# Predictions of a model fitted to DFT (not simulated directly)

[ML-r²SCAN] trigonal Mn2Ga2BPt7Au (P3m1): largest spin moment within a sphere = 4.08 μB
[ML-r²SCAN] Al4In15Co2CuNi2 (I4/mmm): volume = 20.6 Å³ per atom